Formula	Space group	Method	Conduction-band effective mass [m₀]
Na₂GaAlSe₄	I4̄	ML-r2SCAN+rVV10	0.253
ScSb₃Te₆	Aem2	ML-r2SCAN+rVV10	0.34
K₃VO₃Se	P2₁/m	ML-r2SCAN+rVV10	7.8
Li₃Mg₂NpS₆	C2/m	ML-r2SCAN	6.4